BaSr(CO3)2 [P321] / ML-DFT-r2SCAN / band gap pressure coefficient 19 meV/GPa